## amorphous Hf79Ni13Si8 oxynitride with 10% N
ML-r²SCAN results
remark: a learned potential made the glass
static dielectric constant: 18.3

## As7S77Se16 glass
ML-r²SCAN results
remark: a learned potential made the glass
static dielectric constant: 5.41

## Al0.79Si0.12Hf0.09O1.605 glass
ML-r²SCAN results
remark: a learned potential made the glass
static dielectric constant: 8.8

## amorphous Ga35Ge17Se48
ML-r²SCAN results
remark: a learned potential made the glass
static dielectric constant: 14.9

## Lu0.64B0.36O1.5 glass
ML-r²SCAN results
remark: a learned potential made the glass
static dielectric constant: 11.6

## amorphous P39B31Si30 oxide
ML-r²SCAN results
remark: a learned potential made the glass
static dielectric constant: 4.18

## Si–N–H glass (38 at.% Si, 36 at.% N and 26 at.% H, 2.273 g/cc)
ML-r²SCAN results
remark: a learned potential made the glass
static dielectric constant: 6.85

## SiBCaOxNy glass (Si:B:Ca = 82:13:5, O:N = 50:50)
ML-r²SCAN results
remark: a learned potential made the glass
static dielectric constant: 6.36

## Ta0.8Zr0.2O2.4 glass
ML-r²SCAN results
remark: a learned potential made the glass
static dielectric constant: 19.7

## amorphous Al80Hf11Mg9 oxide
ML-r²SCAN results
remark: a learned potential made the glass
static dielectric constant: 9.8

## amorphous Hf63Zr37 oxynitride with 50% N
ML-r²SCAN results
remark: a learned potential made the glass
static dielectric constant: 27.0

## N19Ti81 glass (2.543 g/cc)
ML-r²SCAN results
remark: a learned potential made the glass
static dielectric constant: 16.7

## Ta0.71Si0.29O2.355 glass
ML-r²SCAN results
remark: a learned potential made the glass
static dielectric constant: 12.4

## amorphous P50Si32In18 oxide
ML-r²SCAN results
remark: a learned potential made the glass
static dielectric constant: 5.61

## amorphous Ge40Te44S16
ML-r²SCAN results
remark: a learned potential made the glass
static dielectric constant: 22.2

## La0.45Ti0.4W0.15O1.925 glass
ML-r²SCAN results
remark: a learned potential made the glass
static dielectric constant: 22.5